ML-r2SCAN+rVV10 gives 1L PbI2/Ag (100) an unrelaxed work of separation W_sep of 0.40 J/m^2.